Zn3Co2Ta in P4/mmm was studied in ML-DFT-r2SCAN, where its reflectance (550 nm) equals 54.0 %.
Within ML-DFT-r2SCAN, Zn2Au4Cs in I4/mcm is found to have a reflectance (550 nm) of 55.6 %.
Within ML-DFT-r2SCAN, NbZrSi2 in Pmn21 is found to have a reflectance (550 nm) of 49.3 %.
TaCuDy in P63mc was studied in ML-DFT-r2SCAN, where its reflectance (550 nm) equals 56.4 %.
Cu4Pd5 in I4/mmm was studied in ML-DFT-r2SCAN, where its reflectance (550 nm) equals 61.7 %.
In3ZnPt4La2 in P-4m2 was studied in ML-DFT-r2SCAN, where its reflectance (550 nm) equals 49.1 %.
Within ML-DFT-r2SCAN, TiP2 in Pnma is found to have a reflectance (550 nm) of 51.9 %.
Within ML-DFT-r2SCAN, GaPtFeTa in F-43m is found to have a reflectance (550 nm) of 50.2 %.
Within ML-DFT-r2SCAN, Ag4Mg2Ca in I4/mmm is found to have a reflectance (550 nm) of 79.9 %.
ZrRh8 in I4/mmm was studied in ML-DFT-r2SCAN, where its reflectance (550 nm) equals 69.9 %.
Within ML-DFT-r2SCAN, Re2Cr7Si3 in P42/mmc is found to have a reflectance (550 nm) of 58.1 %.
Ba6Sn2NSe in Fm-3m was studied in ML-r²SCAN+rVV10, where its reflectance (550 nm) equals 35.7 %.
Al5PdZr4 in P4/mmm was studied in ML-DFT-r2SCAN, where its reflectance (550 nm) equals 49.9 %.
Within ML-DFT-r2SCAN, BiPt2In2 in P4/mbm is found to have a reflectance (550 nm) of 68.1 %.
Within ML-r²SCAN+rVV10, Sc5GeSr5 in C2/m is found to have a reflectance (550 nm) of 47.3 %.
Within ML-DFT-r2SCAN, PtTaTi2N in P4/mmm is found to have a reflectance (550 nm) of 54.3 %.
Within ML-DFT-r2SCAN, ThIr2PdGa4 in R-3m is found to have a reflectance (550 nm) of 50.1 %.
Mg2AsSe in R-3m was studied in ML-DFT-r2SCAN, where its reflectance (550 nm) equals 27.2 %.
Rh3Ti3Si8 in F-43m was studied in ML-DFT-r2SCAN, where its reflectance (550 nm) equals 51.5 %.
BaPdCo3 in Pm-3m was studied in ML-DFT-r2SCAN, where its reflectance (550 nm) equals 53.7 %.
In2Hf in P63/mmc was studied in ML-DFT-r2SCAN, where its reflectance (550 nm) equals 54.2 %.
Within ML-DFT-r2SCAN, RhLa2Ge10 in I4/mmm is found to have a reflectance (550 nm) of 59.0 %.
Within ML-DFT-r2SCAN, MnV2Cr4Mo in P3 is found to have a reflectance (550 nm) of 58.1 %.
Within ML-r²SCAN+rVV10, Ca2InNi2 in Cmc21 is found to have a reflectance (550 nm) of 55.6 %.
ZnLu in Pm-3m was studied in ML-DFT-r2SCAN, where its reflectance (550 nm) equals 50.3 %.
Within ML-DFT-r2SCAN, BiAg5Te6 in C2/m is found to have a reflectance (550 nm) of 47.5 %.
Within ML-DFT-r2SCAN, Sc4PtAl3 in P4/mmm is found to have a reflectance (550 nm) of 57.1 %.
Within ML-DFT-r2SCAN, InAg4Ga8 in I4/mmm is found to have a reflectance (550 nm) of 80.9 %.
Within ML-DFT-r2SCAN, NiAu2 in I4/mmm is found to have a reflectance (550 nm) of 62.4 %.
Y4Si10NiGe2 in P-3 was studied in ML-DFT-r2SCAN, where its reflectance (550 nm) equals 56.8 %.
Al2MgRu in Cmme was studied in ML-DFT-r2SCAN, where its reflectance (550 nm) equals 46.8 %.
YRu2HgC in P4/mmm was studied in ML-DFT-r2SCAN, where its reflectance (550 nm) equals 49.5 %.